# ML estimates

[ML-r²SCAN] a-SiO2/(In,Nd)Ox/a-HfO2 (In:Nd = 50:50 in the interlayer) (remark: a learned potential made the glass; this method failed a lab check; the HfO2 is largely crystalline): ΔVth = -0.383 V
[ML-r²SCAN] amorphous SiO2/HfO2 interface modified by a layer of zirconium oxide (remark: a learned potential made the glass; this method failed a lab check; the HfO2 is largely crystalline): ΔVth = -0.091 V
[ML-r²SCAN] a-SiO2/(Ge,W)Ox/a-HfO2 (Ge:W = 75:25 in the interlayer) (remark: a learned potential made the glass; this method failed a lab check; the HfO2 is largely crystalline): ΔVth = -0.161 V
[ML-r²SCAN] a-SiO2/(Lu,Pr)Ox/a-HfO2 (Lu:Pr = 50:50 in the interlayer) (remark: a learned potential made the glass; this method failed a lab check; the HfO2 is largely crystalline): ΔVth = -0.432 V